1. orthorhombic ZnAl2Te4 in Cccm: ML-r2SCAN+rVV10 and r2SCAN polaron-renormalized electron effective mass 0.376 m_0
2. hexagonal Rh2VO4(AsO4) in P63mc: ML-DFT (r2SCAN) polaron-renormalized electron effective mass 4.1 m_0
3. orthorhombic AlGaSe3 in Cmc21: ML-r2SCAN+rVV10 and r2SCAN polaron-renormalized electron effective mass 0.298 m_0
4. triclinic Ca3Al2B4H12Se18 in P1: ML-DFT (r2SCAN) polaron-renormalized electron effective mass 2.18 m_0
5. Sr2BP4SF31 in Pmn21: ML-r2SCAN+rVV10 and r2SCAN polaron-renormalized electron effective mass 14.0 m_0
6. Ca2P2Se6 in P21/c: ML-DFT (r2SCAN) polaron-renormalized electron effective mass 1.99 m_0
7. CsCaVS4 in C2/c: ML-r2SCAN+rVV10 and r2SCAN polaron-renormalized electron effective mass 3.36 m_0
8. orthorhombic InCaO2Cl in Cmcm: ML-DFT (r2SCAN) polaron-renormalized electron effective mass 0.62 m_0
9. orthorhombic Mg2CdS3 in Fdd2: ML-DFT (r2SCAN) polaron-renormalized electron effective mass 0.299 m_0
10. monoclinic SrZrV2O8 in C2/m: ML-DFT (r2SCAN) polaron-renormalized electron effective mass 3.60 m_0
11. orthorhombic SrYLiTe2Se in Cmcm: ML-r2SCAN+rVV10 and r2SCAN polaron-renormalized electron effective mass 0.63 m_0
12. KBa4(BO3)3 in P21: ML-DFT (r2SCAN) polaron-renormalized electron effective mass 1.51 m_0